# Values estimated by a neural network for real and hypothetical materials (not calculations)

- cubic zinc gallate (100)/orthorhombic Pb2OClF(001) heterointerface, coincidence cell 2: ML-r²SCAN+rVV10 with HSE06 band edges valence-band offset (ZnGa2O4 minus Pb2OClF) -1.4 eV
- thallium palladium selenide (TlPd2Se3) (space group P-3m1, no. 164), (0001) facet, from the bulk band edges: ML-r²SCAN+rVV10 E_vac − E_VBM 4.7 eV
- amorphous Si71H20Ca9 at 2.284 g/cm³: ML-r²SCAN+rVV10 (remark: a learned potential made the glass) E 89 GPa
- intermetallic La2Al3CuPd6 (space group P-42m, no. 111), (110) facet: ML-r²SCAN WF 3.7 eV
- F-43m BAs(110) on Pnma YF3(101): ML-r²SCAN+rVV10 (remark: this method failed a lab check) W_sep 0.5 J/m²
- palladium chromium germanide (PdCrGe3) (space group R-3, no. 148): ML-r²SCAN formation energy 0.0 eV/atom
- orthorhombic Sr2PdO3(001) with a fcc silver(111) overlayer: ML-r²SCAN+rVV10 (remark: this method failed a lab check) W_sep 0.7 J/m²
- BiCrO3 (bismuth chromite) (space group R3c, no. 161): ML-r²SCAN (remark: without LO-TO splitting) highest Γ-point phonon frequency 680 1/cm
- amorphous Si67C33 at 2.670 g/cm³: ML-r²SCAN+rVV10 (remark: a learned potential made the glass) formation energy per atom (E_form) 0.2 eV/atom
- amorphous Ag5Te85Se10 (at.%): ML-r²SCAN+rVV10 (remark: a learned potential made the glass) mass density ρm 5.9 g/cc
- amorphous (TiO2)0.624(Y2O3)0.156(SiO2)0.22: ML-r²SCAN+rVV10 (remark: a learned potential made the glass) formation energy per atom (E_form) -3.4 eV/atom
- cesium mercury antimonide (CsHgSb) (space group P6_3/mmc, no. 194), (0001) facet: ML-r²SCAN+rVV10 WF 1.4 eV
- Fe(110) on C(111) (diamond structure): ML-r²SCAN+rVV10 with HSE06 band edges Schottky barrier Φn 3.9 eV
- ordered Ga0.25Al0.75N (space group P-43m, no. 215), missing Al atom, in the growth that favours it most: ML-r²SCAN with HSE06 band edges (remark: further charges may be stable) midgap formation energy 7.4 eV
- junction between aluminum phosphide and In0.3125Al0.125Ga0.5625As0.5Sb0.5, (110) orientation, at the in-plane lattice constant of GaSb: ML-HSE06+SOC (remark: this method failed a lab check) valence-band offset (AlP minus In0.3125Al0.125Ga0.5625As0.5Sb0.5) -0.8 eV
- Sr2Sc6Cu2SeS11 (space group P-1, no. 2), Tb-on-Cu substitution, in the growth that favours it most: ML-r²SCAN+rVV10 with HSE06 band edges (remark: further charges may be stable) midgap formation energy 1.9 eV
- HgIn2S4 (2L): ML-r²SCAN+rVV10 (remark: this method failed a lab check) work of separation W_sep 0.44 J/m²
- Sn4Ti2Ta2O13 (space group C2221), (001) surface: ML-r²SCAN E_vac − E_VBM 5.3 eV
- zinc molybdenum niobium oxide (ZnMoNbO6) (space group P4_2nm, no. 102): ML-r²SCAN+U effective mass of holes 6 m_e
- junction between β-Al1.25In0.25Ga0.5O3 and β-(Al0.75Ga0.25)2O3, (001) orientation, at the in-plane lattice constant of β-Al0.5Ga1.5O3: an ML model of a dielectric-dependent hybrid+SOC (remark: this method failed a lab check) valence-band offset (β-Al1.25In0.25Ga0.5O3 minus β-Al1.5Ga0.5O3) 0.1 eV
- cubic beryllium sulfide (110)/cubic hafnium oxide (110) heterointerface: ML-r²SCAN+rVV10 with HSE06 band edges valence-band offset (BeS minus HfO2) 1.9 eV
- Mn (manganese) (space group I-43m, no. 217), dilute Cu impurity: ML-r²SCAN heat of solution ΔH_sol from the pure element -0.1 eV
- NiMoO(PO4)2 (space group Pnma): ML-r²SCAN+U compression modulus 64 GPa
- Ta3Fe on amorphous HfO2 with 2 O/nm² between them: ML-r²SCAN (remark: a learned potential made the glass; this method failed a lab check) WF_eff 3.8 eV
- Cu2Mo3O8 (space group P63mc), (10-10) surface, from the bulk band edges: ML-HSE06 E_vac − E_VBM 6.2 eV
- gold(100)/1L-SnO junction: ML-r²SCAN+rVV10 with HSE06 band edges (remark: this method failed a lab check) Schottky barrier Φn 1.6 eV
- potassium platinum arsenide (KPt2As2) (space group C2/m, no. 12): ML-r²SCAN compression modulus 47 GPa
- FrCr2FeMo2O13 (space group P3m1, no. 156): ML-GW (G0W0 from r²SCAN) predicted band gap 1.8 eV
- ZrMo (space group Pm-3m): ML-PBEsol compression modulus 161 GPa
- intermetallic BaAgAl2 (space group Cmcm, no. 63): ML-r²SCAN compression modulus 45 GPa
- Cd7ZnTe8 (space group F-43m), Te migration by the interstitial mechanism, path: the easiest: ML-r²SCAN+rVV10 on a learned potential's paths activation barrier for hopping 0.2 eV
- intermetallic TbCu2Al (space group P-3m1, no. 164), (10-10) facet: ML-r²SCAN DFT-r2SCAN CH3 adsorption energy -0.1 eV